Neural-network predictions for known or invented materials (not first-principles results).

Compound; Symmetry; Case; Functional; Remark; ε(+1/0) − E_v [eV]
HgMgSe₂; #156; hydrogen interstitial (Hᵢ); ML-HSE06; further charges may be stable; 1.19
KBeP; Pnma; P on K's site; ML-r2SCAN+rVV10 with HSE06 band edges; further charges may be stable; 0.67
CuP₃Si₂; #9; chromium atom occupying a copper lattice site (Cr_Cu); ML-r2SCAN with HSE06 band edges; further charges may be stable; 0.58
gallium mononitride; #186; nitrogen vacancy (V_N); ML-HSE06; further charges may be stable; 3.02